According to ML-r²SCAN, the (10-13) facet of D019 PuGa3 has a work function of 3.79 eV.
According to ML-r²SCAN, the (210) facet of hafnium monosilicide (HfSi) (space group Pnma, orthorhombic) has a work function of 4.20 eV.